Output of a DFT surrogate

We ran ML-HSE06 on the Rb2ZnH4(001) surface (space group Pnma) (from the bulk band edges) and found that its ionization energy is 4.83 eV.